Estimates for ideal, clean interfaces

{"formula": "I4/mcm Ta2B(101) on P4/mmm TiAlN2(001) [rock salt (100)]", "xc": "surrogate r2SCAN+rVV10", "work of separation W_sep [J/m²]": 3.97}
{"formula": "Hf3Te2(001)/cubic GeTe(100) stack", "xc": "surrogate r2SCAN+rVV10", "remark": "this method failed a lab check: work of separation", "work of separation W_sep [J/m²]": 0.3}
{"formula": "AlPO4(0001)/KPrO2(0001) stack", "xc": "surrogate r2SCAN+rVV10", "work of separation W_sep [J/m²]": 1.19}
{"formula": "Mo2GaC(0001)/YGa2(0001) stack", "xc": "surrogate r2SCAN+rVV10", "work of separation W_sep [J/m²]": 3.73}
{"formula": "Nb3Au(110)/SrGa4(101) stack", "xc": "surrogate r2SCAN+rVV10", "work of separation W_sep [J/m²]": 3.31}
{"formula": "SrMg(100)/Ru5Si3(010) stack", "xc": "surrogate r2SCAN+rVV10", "work of separation W_sep [J/m²]": 3.02}
{"formula": "Fd-3m C(111) on F-43m GaSb(110)", "xc": "surrogate r2SCAN+rVV10", "work of separation W_sep [J/m²]": 2.61}
{"formula": "DyH2(110)/HfMo2(100) stack", "xc": "surrogate r2SCAN+rVV10", "work of separation W_sep [J/m²]": 2.89}
{"formula": "PdCoO2(01-15)/MgI2(0001) stack", "xc": "surrogate r2SCAN+rVV10", "remark": "this method failed a lab check: work of separation", "work of separation W_sep [J/m²]": 0.71}
{"formula": "NiAl(110)/NaYS2(0001) stack", "xc": "surrogate r2SCAN+rVV10", "remark": "this method failed a lab check: work of separation", "work of separation W_sep [J/m²]": 0.48}
{"formula": "NbP(103)/TeO2(110) stack", "xc": "surrogate r2SCAN+rVV10", "remark": "this method failed a lab check: work of separation", "work of separation W_sep [J/m²]": 0.95}
{"formula": "Pm-3m MgAg(111) on I4/mmm NbPd3(112)", "xc": "surrogate r2SCAN+rVV10", "work of separation W_sep [J/m²]": 2.68}